Approximate values: calculated results with some random noise added.

Approximate r²SCAN relative energy of the most stable configuration found at 4.52 Å separation (q = -1, closest pair set to zero) for the complex formed by a Ba atom occupying a Hf lattice site and a F atom occupying an O lattice site in monoclinic hafnium dioxide: 0.70 eV.
Applied to a GaAs$_{0.3125}$Sb$_{0.6875}$/AlAs$_{0.5625}$Sb$_{0.4375}$ heterostructure, strained to AlAs$_{0.5625}$Sb$_{0.4375}$ (001), approximate HSE06 + SOC gives the valence band discontinuity ΔE$_{v}$ (positive if higher in the first layer) as 0.84 eV.
Next is the complex formed by a Sc atom occupying a Hf lattice site and a Sr atom occupying a Hf lattice site in ordered Hf$_{0.5}$Zr$_{0.5}$O$_{2}$ (Pc, #7, ordered alloy) (remark: the host may rearrange around Sc_Hf–Sr_Hf(+1)), where approximate PBE0 puts the ε(+/0) − E$_{v}$ at about 1.2 eV.
Approximate HSE06 puts the ε(+/0) − E$_{v}$ for the complex formed by a Fe atom occupying a Ga lattice site and an In atom occupying a Ga lattice site in alpha-gallium(III) nitride at -0.63 eV.
For the Sb-doped a-Pt$_{0.50}$Si$_{0.50}$/Si contact (sample 4, dopant on Si site 1 in plane 2, with 4 Si neighbors), we find the approximate HSE06 + SOC dopant segregation energy referenced to the bulk to be -1.10 eV.
This section concerns a MoO$_{3}$/ZrNCl heterobilayer (remark: unreliable, as it has next to no gap), whose conduction band discontinuity ΔE$_{c}$ (positive if higher in the top layer) in approximate r2SCAN+rVV10 with HSE06 band edges is -2.08 eV.
The short answer is that the approximate HSE06 pair binding energy (neutral pair from neutral constituents, > 0 is attractive) for the complex formed by a F atom occupying an O lattice site and a Hf vacancy in ordered Hf$_{0.5}$Zr$_{0.5}$O$_{2}$ (Pc, #7, ordered alloy) (remark: the host may rearrange around F_O–v_Hf(0); F_O–v_Hf can rearrange into a lower defect; v_Hf(0) can rearrange into a lower defect; the host may rearrange around v_Hf(0); v_Hf can rearrange into a lower defect) is 4.71 eV.
Note on a WSe$_{2}$/GaSe heterobilayer: conduction band discontinuity ΔE$_{c}$ (positive if higher in the top layer) with approximate r2SCAN+rVV10 with HSE06 band edges is -0.20 eV.
Question: For a ZrNCl/MoSi$_{2}$N$_{4}$ heterobilayer, what is the conduction band discontinuity ΔE$_{c}$ (positive if higher in the top layer) in approximate r2SCAN+rVV10 with HSE06 band edges? Answer: -1.0 eV.
The approximate HSE06 result for the metastable E$_{c}$ − ε(-/2-) of the complex formed by a C atom occupying an Al lattice site and a Ti atom occupying an Al lattice site in α-aluminium oxide (R$\bar{3}$c, #167) (remark: C_Al–Ti_Al(-1) has rearranged away from the named sites) is about 1.91 eV.
Approximate r²SCAN | a CoV/a-HfSiO$_{4}$ stack (remark: a learned potential made the glass) | rigid work of separation | 1.74 J m-2
Result for a film of CaPtO$_{3}$(110) on ferroelectric orthorhombic ZrO$_{2}$(110), approximate r2SCAN+rVV10 with HSE06 band edges level, valence band discontinuity ΔE$_{v}$ (positive if higher in the film): 1.4 eV.
We report the approximate r2SCAN+rVV10 with HSE06 band edges conduction band discontinuity ΔE$_{c}$ (positive if higher in the film) for F-43m TiPtGe(110) on F-43m SiC(110) as about 1.0 eV.
Based on approximate HSE06, the E(solute at interface) − E(solute in bulk GaAs) for Al substituting for Ga or In at the In$_{0.5}$Ga$_{0.5}$P/GaAs(001) interface (areal density 1.56 × 10¹⁴ cm⁻²) is estimated at about -0.09 eV.
